Gd₂BaO₄ (space group Pnma), (100) surface, from the bulk band edges; ML-r²SCAN; ionization potential: 3.26 eV